## ScTaO₄ (P2/c), at 300 K
ML-DFT (r2SCAN) results
thermal-conductivity-weighted median phonon group velocity: 3.0 km/s

## GeMo14C2S34 (Pmm2)
ML-r2SCAN+rVV10 results
mass-specific isochoric heat capacity at 298 K: 0.43 J/(g K)